Surrogate-model predictions

When a MnAl(001)/Ta₂C(011̄1) stack is calculated with surrogate r2SCAN+rVV10, the work of separation is 3.95 J/m².